Estimates, from a fitted model

For each compound: ML-estimated static relative permittivity; ML-estimated volume per atom [Å³]
Ca5Ge4H2O14 9.2 13.11
Y(BO2)3 8.5 9.69
Ca0.78Sr0.22MnO3 36.2 10.62
Ba2InNbLa0.0349Y0.0011O6.054 29.9 14.31
Sm2Ta4MnCo3O18 22.9 11.63
BaCr2C2O8 8.4 12.29
Er4As6O21 9.9 12.72
LiBiMoWO8 29.7 12.96
AgGa0.98In0.02Se2 9.8 24.4
BaLiAgF4 10.9 14.75
AgTa0.23Nb0.77O3 229 12.23
Sr5Y6Ta4Cu3O27 21.7 12.84
BaYO(VO4) 13.4 15.08
Ge0.99Ba0.01Se 22.6 23.2
Ca0.25Sr0.75MnO3 (Pnma) 40.1 11.20
I3Ir 6.8 32.2